Estimates for ideal, clean interfaces

Pm-3m Pd3Sn(100) on P63/mcm Sc5Ge3(10-10) by surrogate r2SCAN+rVV10 => work of separation 4 J/m^2
P6/mmm TaB2(0001) on P63/mmc ScTe(10-10) by surrogate r2SCAN+rVV10 => work of separation 1.6 J/m^2
Cu3Au(111) on a fluorite-type SrF2(111) substrate by surrogate r2SCAN+rVV10 (remark: this method failed a lab check: a work of adhesion's change between two substrates) => work of separation 0.48 J/m^2
Pd(111) on an In2O3(01−12) (corundum type) substrate by surrogate r2SCAN+rVV10 (remark: this method failed a lab check: a work of adhesion's change between two substrates) => work of separation 1.8 J/m^2
MgTe2(100) [Pa-3]/BaBr2(100) [Pnma] stack by surrogate r2SCAN+rVV10 => work of separation 0.53 J/m^2
Bi2Ir2O7(100) [Fd-3m]/ZrMo2(100) [Fd-3m] stack by surrogate r2SCAN+rVV10 => work of separation 5.33 J/m^2
LiBr(100) [Fm-3m]/NdScO3(100) [Pnma] stack by surrogate r2SCAN+rVV10 => work of separation 0.67 J/m^2
Cu(110) [Fm-3m]/Ni3Ge(110) [Pm-3m] stack by surrogate r2SCAN+rVV10 => work of separation 4.94 J/m^2
ZnTe(110) [F-43m]/CeO2(110) [Fm-3m] stack by surrogate r2SCAN+rVV10 => work of separation 0.45 J/m^2
Cr3Si(100) [Pm-3n]/MgPd(110) [Pm-3m] stack by surrogate r2SCAN+rVV10 => work of separation 3.01 J/m^2
SiC2N4(100) [Pn-3m]/LiI(100) [Fm-3m] stack by surrogate r2SCAN+rVV10 => work of separation 0.34 J/m^2
YB2(10-11) [P6/mmm]/RbAlF4(001) [P4/mbm] stack by surrogate r2SCAN+rVV10 (remark: this method failed a lab check: work of separation) => work of separation 0.18 J/m^2